Estimated by a model fitted to DFT

| compound | theory | remark | ideal work of separation (W_sep) [J/m2] |
|---|---|---|---|
| Pmn21 Cu2HgSiS4(010) covered by F-43m ZnS(111)A | ML-predicted r2SCAN+rVV10 | - | 0.55 |
| I-4 Ti3Ge(101) covered by P63/mmc Zr(10-11) | ML-predicted r2SCAN+rVV10 | - | 3.56 |
| P-6m2 InSe(0001) covered by Fm-3m Fe3Al(100) | ML-predicted r2SCAN+rVV10 | this method failed a lab check: work of separation | 1.7 |
| Pmc21 AlGaN2(100) [wurtzite (11-20)] covered by Immm CsS(101) | ML-predicted r2SCAN+rVV10 | - | 0.44 |